Estimates for ideal, clean interfaces

estimated r2SCAN+rVV10 run on Pmn2_1 AgCd2GaS4(110)/Fm-3m Li2O(111) junction finished: work of separation = 0.3 J/m^2
estimated r2SCAN+rVV10 run on Ru(0001)/Sn-terminated CaSnO3(010) interface (remark: this method failed a lab check: a work of adhesion's change between two substrates) finished: work of separation = 2.3 J/m^2
estimated r2SCAN+rVV10 run on Fm-3m Cu(111)/C2/m CuNbO3(110) junction (remark: this method failed a lab check: work of separation) finished: work of separation = 1.1 J/m^2
estimated r2SCAN+rVV10 run on Pm-3m LuPd(110)/P6_3/mcm Mn5Ge3(10-10) junction finished: work of separation = 2.5 J/m^2
estimated r2SCAN+rVV10 run on I4/mmm Pt2Si(100)/Pnma PtSi(011) junction finished: work of separation = 2.6 J/m^2
estimated r2SCAN+rVV10 run on F-43m CdTe(110)/F-43m BAs(110) junction finished: work of separation = 0.7 J/m^2
estimated r2SCAN+rVV10 run on I4/mmm NbGa3(001)/Im-3m W(111) junction finished: work of separation = 4.3 J/m^2
estimated r2SCAN+rVV10 run on P2_13 CoSi(110)/Pnma SrCaSi(100) junction (remark: this method failed a lab check: work of separation) finished: work of separation = 1.6 J/m^2
estimated r2SCAN+rVV10 run on Pmmn Cu3Sn(021)/P6_3/mmc Hf3Al3C5(0001) junction finished: work of separation = 2.6 J/m^2
estimated r2SCAN+rVV10 run on Ibam V6Si5(010)/P4/mmm FeNi(100) junction finished: work of separation = 5.1 J/m^2
estimated r2SCAN+rVV10 run on Fm-3m Al(111)/P-3m1 Rb2PtC2(10-10) junction (remark: this method failed a lab check: work of separation) finished: work of separation = 0.4 J/m^2
estimated r2SCAN+rVV10 run on NiAl(110)/HfSi(210) interface (remark: this method has passed no lab check, and failed one on pairs that react) finished: work of separation = 2.9 J/m^2
estimated r2SCAN+rVV10 run on Cmcm SrSn(111)/Fd-3m LaRh2(110) junction finished: work of separation = 2.1 J/m^2
estimated r2SCAN+rVV10 run on P63/mmc MnAs(10-10) on I4/mmm Cs2HgO2(001) (remark: this method failed a lab check: work of separation) finished: work of separation = 0.3 J/m^2
estimated r2SCAN+rVV10 run on P6_3/mmc Ti3Al(0001)/P6_3/mmc Hf3Al3C5(0001) junction finished: work of separation = 3.4 J/m^2
estimated r2SCAN+rVV10 run on Cmce CoGe2(111)/P-3m1 ThCu2P2(10-11) junction (remark: this method failed a lab check: work of separation) finished: work of separation = 1.4 J/m^2
estimated r2SCAN+rVV10 run on I41/amd Mo2N(101) on Pnma Ca2SiO4(010) (remark: this method failed a lab check: work of separation) finished: work of separation = 1.8 J/m^2
estimated r2SCAN+rVV10 run on Fm-3m Ni(111)/P2_1/c MoO2(010) junction finished: work of separation = 1.8 J/m^2
estimated r2SCAN+rVV10 run on I-4 ZnGa2Se4(100)/Pnma YFeO3(001) junction finished: work of separation = 0.5 J/m^2
estimated r2SCAN+rVV10 run on Be(0001)/NaTaO3(001) interface (remark: this method failed a lab check: a work of adhesion's change between two substrates) finished: work of separation = 0.9 J/m^2
estimated r2SCAN+rVV10 run on C2/m TaSb2(20-1) on P-62m TaN(11-20) finished: work of separation = 0.8 J/m^2
estimated r2SCAN+rVV10 run on Pnma ZrGe(010)/P4_2/mnm IrO2(100) junction finished: work of separation = 3.9 J/m^2
estimated r2SCAN+rVV10 run on I-43m Pd16S7(110)/Immm RbO(011) junction (remark: this method failed a lab check: work of separation) finished: work of separation = 0.8 J/m^2
estimated r2SCAN+rVV10 run on Pm-3m ScPd3(100)/Cmcm NiB(010) junction finished: work of separation = 3.3 J/m^2
estimated r2SCAN+rVV10 run on P6_3/mmc RhTe(10-10)/Fm-3m Na2S(110) junction (remark: this method failed a lab check: work of separation) finished: work of separation = 0.4 J/m^2
estimated r2SCAN+rVV10 run on Fm-3m Cu(100) on F-43m CuI(110) (remark: this method failed a lab check: work of separation) finished: work of separation = 1.1 J/m^2
estimated r2SCAN+rVV10 run on Al(001)/WSi-terminated W5Si3(110) interface (remark: this method has passed no lab check, and failed one on pairs that react) finished: work of separation = 3.7 J/m^2
estimated r2SCAN+rVV10 run on Fm-3m Ac(110)/Fd-3m Si(111) junction (remark: this method failed a lab check: work of separation) finished: work of separation = 2.5 J/m^2
estimated r2SCAN+rVV10 run on P6/mmm YSi2(10-10)/R-3m Al4C3(0001) junction (remark: this method failed a lab check: work of separation) finished: work of separation = 1.1 J/m^2
estimated r2SCAN+rVV10 run on P6_3/mcm Hf5Si3(10-10)/P4/nmm SnO(001) junction (remark: this method failed a lab check: work of separation) finished: work of separation = 1.5 J/m^2
estimated r2SCAN+rVV10 run on Cmcm TiSi2(010) on Pnma CaZrO3(010) (remark: this method failed a lab check: work of separation) finished: work of separation = 1.6 J/m^2
estimated r2SCAN+rVV10 run on Imm2 Cu2GeTe3(010) on Fm-3m SnF3(100) (remark: this method failed a lab check: work of separation) finished: work of separation = 0.3 J/m^2